Machine-learning estimates for materials that may not exist:

| Formula | Symmetry | Method | Absorption of a small sphere in water (400 to 700 nm) [μm²/μm³] |
|---|---|---|---|
| Ga-Mn-In compound Ga2MnIn3 | No. 166 | ML-DFT (r2SCAN) | 8.2 |